Surrogate-model predictions

Within ML-predicted r2SCAN+rVV10, C2/m PaOBr3(10-1) on Fm-3m LiF(100) is found to have a work of separation of 0.15 J/m². Within ML-predicted r2SCAN+rVV10, rhombohedral Bi(0001) deposited on cubic MgAu(100) is found to have a work of separation of 0.94 J/m². an Ir(111) coating on B-terminated Ta2B(001) was studied in ML-predicted r2SCAN+rVV10 (remark: this method has passed no lab check, and failed one on pairs that react), where its work of separation equals 5.24 J/m². Within ML-predicted r2SCAN+rVV10, Pa-3 CuS2(100) on Fm-3m Ir(111) is found to have a work of separation of 2.09 J/m². Within ML-predicted r2SCAN+rVV10, Fd-3m PrMg2(100) on F-43m GaSb(100) (remark: this method failed a lab check: work of separation) is found to have a work of separation of 2.35 J/m². cubic BP(110) deposited on cubic Ag2O(110) was studied in ML-predicted r2SCAN+rVV10, where its work of separation equals 3.09 J/m². Within ML-predicted r2SCAN+rVV10, P63/mmc Mg(0001) on F-43m YNiBi(100) (remark: this method failed a lab check: work of separation) is found to have a work of separation of 1.43 J/m². monoclinic Nb2Se(001) deposited on W(100) [Pm-3n] was studied in ML-predicted r2SCAN+rVV10, where its work of separation equals 2.8 J/m². C2/m Ni3Sn4(20-1) on P63/mmc Nb4AlC3(0001) was studied in ML-predicted r2SCAN+rVV10, where its work of separation equals 3.57 J/m². cubic CuCl(100) deposited on tetragonal ZrO2(100) was studied in ML-predicted r2SCAN+rVV10, where its work of separation equals 0.8 J/m². rhombohedral Ni3C(10-14) deposited on cubic ZrN(100) was studied in ML-predicted r2SCAN+rVV10, where its work of separation equals 3.39 J/m². cubic AlSb(100) deposited on orthorhombic Ba3P4(110) was studied in ML-predicted r2SCAN+rVV10, where its work of separation equals 1.19 J/m².